Neural-network predictions for possibly hypothetical materials

ML-r²SCAN gives amorphous Zn29Al29In29Ga13 oxide (remark: a learned potential made the glass) a static dielectric constant of 12.2.
ML-r2SCAN+rVV10 with HSE06 band edges predicts that Dy on Cd's site in Na2CdSnSe2S2 (space group Fmm2) (in the growth that favours it most) (remark: further charges may be stable) has a defect formation enthalpy with the Fermi energy at midgap of 1.03 eV.
ML-r2SCAN+rVV10 with HSE06 band edges gives defect chalcopyrite ZnIn2Se4 (100)/cubic Si (110) a valence-band edge of ZnIn2Se4 above that of Si of -0.70 eV.
ML-HSE gives W2Si2SeC (space group P-1) an estimated E_gap of 0.00 eV.
ML-r²SCAN gives the (010) surface of Cs2AgBi (space group P21/m) a valence band maximum below the vacuum level of 2.02 eV.
ML-r2SCAN+rVV10 gives a film of Cu3Au (111) on calcium hexaboride-structured LaB6 (111) (remark: this method failed a lab check) a work of separation of 1.85 J/m^2.
ML-r²SCAN predicts that amorphous SiO2/HfO2 with a dipole layer of Nd oxide (3.6×10¹⁴ cations/cm²) (remark: a learned potential made the glass; this method failed a lab check; the HfO2 is largely crystalline) has a ΔVt of -0.574 V.
ML-r²SCAN predicts that a (001) slab of barium iron silicide BaFeSi (space group Cmcm) has a work function Φ of 2.23 eV.
ML-r2SCAN+rVV10 with HSE06 band edges gives Ca on Ba's site in Ba3SbN (space group P63/mmc) (remark: further charges may be stable) a trap level E_t − E_v (+/0) of 0.01 eV.
ML-r2SCAN+rVV10 gives a-B0.96Al0.04O0.072N0.952 (remark: a learned potential made the glass) an E_form of -1.21 eV/atom.
ML-r2SCAN with HSE06 band edges predicts that TiPt3 on InAlAs2(110) (remark: this method failed a lab check) has a Schottky barrier Φ_n of 0.55 eV.
ML-r2SCAN+U predicts that the manganese niobium tin oxide Mn3NbSn2O10 (space group P-1) has an effective hole mass of 4.8 m0.
ML-r2SCAN with HSE06 band edges gives Ac-site Mg in actinium rhodium oxide AcRhO3 (space group Pnma) (remark: further charges may be stable) a trap level E_t − E_v (0/−) of 0.26 eV.
ML-r2SCAN+rVV10 predicts that the bct In (101)/cubic Co2MnSi (110) interface (remark: this method failed a lab check) has a work of separation of 2.22 J/m^2.
ML-r2SCAN+rVV10 predicts that a film of Au (111) on monazite-structured LaPO4 (010) (remark: this method failed a lab check) has a work of separation of 0.49 J/m^2.
ML-r2SCAN+rVV10 gives amorphous 78SiO2–12.8Al2O3–9.1Y2O3 (mol%) (remark: a learned potential made the glass) an elastic modulus (E) of 80 GPa.